Estimates for ideal, clean interfaces

Fm-3m Cu(100) on P6/mmm MgB2(10-11) by ML-estimated r2SCAN+rVV10 -> work per unit area to separate the interface into two free surfaces 2.67 J m⁻²
film of BiO2(100) on SnWO4(010) by ML-estimated r2SCAN+rVV10 -> work per unit area to separate the interface into two free surfaces 2.14 J m⁻²
film of TaNi3(010) on Ba5Sb4(201) by ML-estimated r2SCAN+rVV10 (remark: this method failed a lab check: work of separation) -> work per unit area to separate the interface into two free surfaces 2.38 J m⁻²
film of SrSb2O6(10-12) on Ca3Ti2O7(100) by ML-estimated r2SCAN+rVV10 -> work per unit area to separate the interface into two free surfaces 1.31 J m⁻²
film of Ca3PN(100) on SiO2(001) [I-42d] by ML-estimated r2SCAN+rVV10 -> work per unit area to separate the interface into two free surfaces 3.19 J m⁻²
P6422 TaSi2(0001) on Pnma BaCu2Se2(001) by ML-estimated r2SCAN+rVV10 (remark: this method failed a lab check: work of separation) -> work per unit area to separate the interface into two free surfaces 2.26 J m⁻²
film of Co2Si(001) on Pb(111) by ML-estimated r2SCAN+rVV10 -> work per unit area to separate the interface into two free surfaces 2.05 J m⁻²
film of LaSe(100) on AlTi4N3(0001) by ML-estimated r2SCAN+rVV10 -> work per unit area to separate the interface into two free surfaces 2.07 J m⁻²
film of Au(100) on NaTlO2(10-14) by ML-estimated r2SCAN+rVV10 (remark: this method failed a lab check: work of separation) -> work per unit area to separate the interface into two free surfaces 0.95 J m⁻²
film of RuAl(100) on SnO2(110) by ML-estimated r2SCAN+rVV10 (remark: this method failed a lab check: work of separation) -> work per unit area to separate the interface into two free surfaces 2.35 J m⁻²
MgTiO3(10−14) with a Sr(001) overlayer by ML-estimated r2SCAN+rVV10 (remark: this method failed a lab check: a work of adhesion's change between two substrates) -> reversible work per unit area to separate the interface into two free surfaces 0.99 J m⁻²
I4/mmm Pt2Si(101) on F-43m GaAs(111)B by ML-estimated r2SCAN+rVV10 (remark: this method failed a lab check: work of separation) -> work per unit area to separate the interface into two free surfaces 2.13 J m⁻²
film of MnAs(10-10) on BaF2(111) by ML-estimated r2SCAN+rVV10 (remark: this method failed a lab check: work of separation) -> work per unit area to separate the interface into two free surfaces 0.45 J m⁻²
film of AuSn(0001) on KAs(010) by ML-estimated r2SCAN+rVV10 (remark: this method failed a lab check: work of separation) -> work per unit area to separate the interface into two free surfaces 0.78 J m⁻²
film of Ir2P(110) on SrTl(111) by ML-estimated r2SCAN+rVV10 -> work per unit area to separate the interface into two free surfaces 2.42 J m⁻²
film of SrTl(111) on Ta2O5(100) by ML-estimated r2SCAN+rVV10 (remark: this method failed a lab check: work of separation) -> work per unit area to separate the interface into two free surfaces 1.33 J m⁻²